Machine-learning estimates, not calculations

At the surrogate hybrid DFT (HSE06) level, a pair made of manganese in an interstitial position and substitutional aluminum on the magnesium site (Mn_i–Al_Mg) in MgO shows a binding energy E_b for Al_Mg⁺ + Mn_i²⁺ -> (Al_Mg-Mn_i)³⁺ (positive = bound) of -0.64 eV.
According to ML-hybrid DFT (HSE06), Re on Al's site next to Y on Al's site in wurtzite AlN (space group P63mc) has a binding energy E_b for Re_Al⁻ + Y_Al⁰ -> (Re_Al-Y_Al)⁻ (positive = bound) of 0.32 eV.
At the estimated hybrid DFT (HSE06) level, Br on As's site next to In on Ga's site in cubic GaAs shows a binding energy E_b for Br_As²⁺ + In_Ga⁰ -> (Br_As-In_Ga)²⁺ (positive = bound) of 0.09 eV.
According to estimated hybrid DFT (HSE06), a pair made of cobalt in an interstitial position and carbon in an interstitial position (Co_i–C_i) in tetragonal SrTiO3 has a binding energy E_b for C_i⁰ + Co_i⁺ -> (C_i-Co_i)⁺ (positive = bound) of 0.47 eV.